Estimates from a network trained on simulations for possibly hypothetical materials

With ML-r²SCAN, we obtain for Ca2BaO3 (#59) a hole DOS mass mdh of 2.7 m₀.